Machine-learning estimates, not calculations

compound  space group  system  method  result
diamond cubic Si  Fd-3m  Cu on Si's site next to interstitial Cl  ML-HSE06  complex binding energy (energy cost of separating the pair) for Cu_Si⁰ + Cl_i⁺¹ → (Cu_Si-Cl_i)⁺¹ 1.06 eV
zinc oxide  -  defect pair of C incorporated on the O sublattice and interstitial N (C_O–N_i)  estimated HSE06  complex binding energy (energy cost of separating the pair) for C_O⁺² + N_i⁺¹ → (C_O-N_i)⁺³ 3.29 eV
gallium arsenide  -  defect pair of Mg incorporated on the Ga sublattice and interstitial vanadium  estimated HSE06  complex binding energy (energy cost of separating the pair) for EF at the VBM 0.83 eV
monoclinic hafnium oxide  -  defect pair of Te incorporated on the O sublattice and a vacant Hf site (Te_O–Va_Hf)  ML-estimated HSE06  complex binding energy (energy cost of separating the pair) for Te_O⁰ + Va_Hf⁰ → (Te_O-Va_Hf)⁰ 6.75 eV
gallium nitride  -  defect pair of Mo incorporated on the Ga sublattice and a vacant N site (Mo_Ga–Va_N)  ML-estimated HSE06  complex binding energy (energy cost of separating the pair) for neutral defects 1.94 eV
2H-molybdenum disulfide  P6_3/mmc  defect pair of Ga incorporated on the Mo sublattice and Si incorporated on the Mo sublattice (Ga_Mo–Si_Mo)  ML-estimated HSE06  complex binding energy (energy cost of separating the pair) for neutral defects 0.47 eV
α-quartz SiO2  P3221  Be on Si's site next to Se on O's site  ML-predicted HSE06  complex binding energy (energy cost of separating the pair) for Be_Si⁺¹ + Se_O⁺¹ → (Be_Si-Se_O)⁺² 5.93 eV
corundum (alumina)  -  defect pair of O on the Al site and P incorporated on the Al sublattice (O_Al–P_Al)  ML-HSE06  complex binding energy (energy cost of separating the pair) for neutral defects 3.82 eV
aluminum nitride  -  defect pair of Na incorporated on the Al sublattice and a vacant N site (Na_Al–Va_N)  ML-HSE06  complex binding energy (energy cost of separating the pair) for EF at midgap 2.5 eV
β-gallium oxide  -  defect pair of I incorporated on the O sublattice and interstitial H (I_O–H_i)  surrogate HSE06  complex binding energy (energy cost of separating the pair) for I_O⁺² + H_i⁺¹ → (I_O-H_i)⁺³ -0.58 eV
4H-SiC  P63mc  Ru on C's site next to interstitial O  ML-HSE06  complex binding energy (energy cost of separating the pair) for EF at midgap 1.72 eV
cubic BAs  F-43m  Nb on B's site next to Zr on B's site  estimated HSE06  complex binding energy (energy cost of separating the pair) for Nb_B⁺¹ + Zr_B⁺¹ → (Nb_B-Zr_B)⁺² -0.14 eV
rutile titanium dioxide  P4_2/mnm  defect pair of In incorporated on the Ti sublattice and interstitial Fe (In_Ti–Fe_i)  ML-predicted HSE06  complex binding energy (energy cost of separating the pair) for neutral defects 2.99 eV
zinc-blende Si0.5Ge0.5  -  defect pair of C incorporated on the Si sublattice and interstitial N (C_Si–N_i), an ordered alloy  ML-HSE06  complex binding energy (energy cost of separating the pair) for C_Si⁰ + N_i⁺¹ → (C_Si-N_i)⁺¹ 0.84 eV
ordered Hf0.5Zr0.5O2  Pc  defect pair of interstitial Be and interstitial Co (Be_i–Co_i), an ordered alloy  ML-predicted HSE06  complex binding energy (energy cost of separating the pair) for EF at midgap -0.08 eV
bixbyite In2O3  Ia-3  In on O's site next to interstitial K  ML-estimated HSE06  complex binding energy (energy cost of separating the pair) for neutral defects 1.06 eV